Machine-learning estimates, not calculations

| formula | symmetry | system | functional | remark | result |
|---|---|---|---|---|---|
| rhombohedral LaAlO3 | R-3c | F_O-In_Al complex | surrogate HSE06 | shallow levels aren't counted | E(+2/+1) − E_VBM 0.06 eV |
| bulk hexagonal BN | - | nearest-neighbour configuration of K at an interstitial site and the Cl-on-N substitution | ML-predicted HSE06 | shallow levels aren't counted | transition level above valence band (+1/-1) 4.42 eV |
| monoclinic ZrO2 | - | Ge_Zr-Fe_i complex | estimated HSE06 | shallow levels aren't counted | ε(+3/+2) − E_V 1.63 eV |
| zinc-blende GaSb | - | substitutional Ga on the Sb sublattice next to a N atom occupying a Sb site | surrogate HSE06 | shallow levels aren't counted | thermodynamic -1/-2 level above the valence band 0.27 eV |
| rutile TiO2 | - | Mn_Ti substitutional defect in the first coordination shell of the Mg-on-Ti substitution | estimated HSE06 | shallow levels aren't counted | transition level above valence band (-1/-2) 0.92 eV |
| 2H-MoS2 | - | Zn on Mo's site next to interstitial Co | ML-predicted HSE06 | shallow levels aren't counted | location of ε(0/-1) above the valence band edge 0.24 eV |
| β-Si3N4 | - | complex of a B_Si substitution and Fe in place of one Si atom | surrogate HSE06 | shallow levels aren't counted | ε(+1/0) − E_V 0.23 eV |
| crystalline InGaZnO4, with Ga and Zn ordered in rows | - | beryllium on the zinc site paired with iron substituting for indium | estimated HSE06 | shallow levels aren't counted | +1/0 ionization level above the VBM 0.47 eV |
| HfZrO4 | Pc | one Y atom in place of a host Zr atom immediately neighbouring substitutional Se on the O site, an ordered alloy | estimated HSE06 | shallow levels aren't counted | position of the +5/+3 level above the VBM 0.92 eV |
| 3C-SiC | F-43m | Al_C-Ge_Si complex | ML-HSE06 | shallow levels aren't counted | transition level above valence band (+1/0) 0.92 eV |
| alpha-Al2O3 | - | Be interstitial and a single Fe atom replacing Al side by side | ML-predicted HSE06 | shallow levels aren't counted | location of ε(-1/-2) above the valence band edge 7.51 eV |
| wurtzite GaN | P63mc | C substituting for Ga next to K on the Ga site | surrogate HSE06 | shallow levels aren't counted | transition level above valence band (+2/+1) 0.19 eV |
| β-Ga2O3 | C2/m | In_Ga-Cl_i pair | ML-estimated HSE06 | shallow levels aren't counted | transition level above valence band (0/-1) 3.5 eV |
| zinc-blende CdTe | F-43m | Si on Cd's site next to Ta on Cd's site | ML-estimated HSE06 | shallow levels aren't counted | ε(+3/+1) above the valence band maximum 1.02 eV |
| α-quartz SiO2 | - | nearest-neighbor pair of a Na atom at an interstitial site and a Cu atom at an interstitial site | ML-HSE06 | shallow levels aren't counted | transition level for +2/0 relative to the VBM 4.46 eV |
| hafnon, HfSiO4 | - | La on Si's site next to a vacancy of Si | ML-predicted HSE06 | shallow levels aren't counted | transition level above valence band (-1/-2) 2.81 eV |
| tetragonal SrTiO3 | I4/mcm | Nb_Ti substitutional defect directly beside the Ge_Sr substitutional defect | ML-predicted HSE06 | shallow levels aren't counted | transition level above valence band (+1/-1) 3.29 eV |
| A-type La2O3 | - | B on La's site next to interstitial O | surrogate HSE06 | shallow levels aren't counted | energy of the +3/+2 transition above the valence band top 0.59 eV |
| wurtzite AlN | P63mc | complex of a Cl atom at an interstitial site and interstitial N | estimated HSE06 | shallow levels aren't counted | +1/0 charge-state transition energy above the VBM 1.86 eV |
| bulk 2H-WSe2 | - | substitutional Mn on the W site immediately neighbouring Zn on the W sublattice | ML-HSE06 | shallow levels aren't counted | ε(0/-1) above the valence band maximum 0.32 eV |
| diamond cubic Si | Fd-3m | nearest-neighbour pair of a single Na interstitial and the O_Si substitutional defect | ML-estimated HSE06 | shallow levels aren't counted | ε(0/-1) above the valence band maximum 1.03 eV |
| cubic BAs | F-43m | As_i-Fe_i complex | estimated HSE06 | shallow levels aren't counted | position of the 0/-1 level above the VBM 1.49 eV |
| CaF2 | Fm-3m | indium at a calcium site beside a chlorine atom occupying a fluorine site | ML-predicted HSE06 | shallow levels aren't counted | (+1/-1) level measured from the valence band maximum 7.72 eV |
| monoclinic HfO2 | - | single Mg atom replacing Hf with O at an interstitial site as its nearest neighbour | ML-predicted HSE06 | shallow levels aren't counted | position of the -2/-4 level above the VBM 3.04 eV |